Estimated by a model fitted to DFT

Within ML-r2SCAN+rVV10, HfPdSn(100) deposited on AgLaOS(001) is found to have an ideal work of separation of 2.1 J/m^2.